Output of a DFT surrogate for real and hypothetical materials (not simulated directly).

formula & space group & case & functional & remark & result \\
\hline
Y2Pt3 & P4/m & (130) surface & ML-r²SCAN+rVV10 & - & surface energy γ 1.5 J m⁻² \\
Sr14GeP7C8 & Immm & - & ML-r²SCAN+rVV10 & - & predicted bandgap energy 0.0 eV \\
trigonal SnS2(0001) on cubic RbF(100) & - & - & ML-r²SCAN+rVV10 with HSE06 band edges & - & valence band discontinuity ΔEv (positive if higher in SnS2) 0.3 eV \\
Li3AsO4 & P2/c & - & ML-r2SCAN & - & isotopically pure average lattice thermal conductivity at 300 K (r2SCAN, BTE) 10 W/m·K \\
Y6Mg3In18Au & P3 & - & ML-r2SCAN & - & formation enthalpy -0.4 eV per atom \\
Pb2CoWO6 & P-1 & neutral W vacancy, W-rich & ML-r²SCAN+U & - & formation enthalpy 9.7 eV \\
non-crystalline Ga19Ge13Se15S53 & - & - & ML-r2SCAN & a learned potential made the glass & static dielectric constant 8 \\
ZnFePu2O6 & C2/c & - & ML-r²SCAN+U & - & effective mass of holes 11 m_e \\